Estimated by a model fitted to DFT

{"formula": "P63/mmc Tl(0001) on 4H SiC(0001)A", "xc": "surrogate r2SCAN+rVV10", "remark": "this method failed a lab check: work of separation", "separation work [J/m^2]": 1.91}
{"formula": "CrB-type TaB (001)/orthorhombic BiTi8O7 (010)", "xc": "surrogate r2SCAN+rVV10", "separation work [J/m^2]": 2.86}
{"formula": "cubic CsF (100)/B1 KI (110)", "xc": "surrogate r2SCAN+rVV10", "separation work [J/m^2]": 0.23}
{"formula": "I41/amd Sn(101) on R-3m RbLaO2(0001)", "xc": "surrogate r2SCAN+rVV10", "remark": "this method failed a lab check: work of separation", "separation work [J/m^2]": 0.29}
{"formula": "hexagonal LaGa2 (10-12)/bcc Cr (110)", "xc": "surrogate r2SCAN+rVV10", "separation work [J/m^2]": 2.82}
{"formula": "cubic Pd13Te3 (111)/hexagonal CdSe (0001)B", "xc": "surrogate r2SCAN+rVV10", "remark": "this method failed a lab check: work of separation", "separation work [J/m^2]": 1.85}
{"formula": "hexagonal PbI2 (0001)/hexagonal SrP (10-10)", "xc": "surrogate r2SCAN+rVV10", "separation work [J/m^2]": 0.61}
{"formula": "Fm-3m Ni(100) on Cmcm BaZnOS(010)", "xc": "surrogate r2SCAN+rVV10", "remark": "this method failed a lab check: work of separation", "separation work [J/m^2]": 1.64}
{"formula": "tetragonal MoO2 (100)/tetragonal Pt3Ge (101)", "xc": "surrogate r2SCAN+rVV10", "separation work [J/m^2]": 1.46}
{"formula": "P21212 Pd7Se4(010) on P2/c GdTaO4(001)", "xc": "surrogate r2SCAN+rVV10", "remark": "this method failed a lab check: work of separation", "separation work [J/m^2]": 0.79}
{"formula": "P63/mmc Cr2AlC(0001) on Pm-3n V3Ge(100)", "xc": "surrogate r2SCAN+rVV10", "separation work [J/m^2]": 5.2}
{"formula": "I4/m Ti4O5(100) on Fm-3m Ag(100)", "xc": "surrogate r2SCAN+rVV10", "separation work [J/m^2]": 1.55}
{"formula": "hexagonal Zr (10-11)/monoclinic As2Te3 (201)", "xc": "surrogate r2SCAN+rVV10", "remark": "this method failed a lab check: work of separation", "separation work [J/m^2]": 3.26}
{"formula": "chalcopyrite MgGeAs2 (110)/half-Heusler ThNiSn (110)", "xc": "surrogate r2SCAN+rVV10", "separation work [J/m^2]": 1.67}
{"formula": "orthorhombic Ag2BaSnS4 (001)/orthorhombic BaZnF4 (010)", "xc": "surrogate r2SCAN+rVV10", "separation work [J/m^2]": 0.3}
{"formula": "Pmmn Cu3Sn(100) on Pm-3m HoTl(111)", "xc": "surrogate r2SCAN+rVV10", "separation work [J/m^2]": 2.01}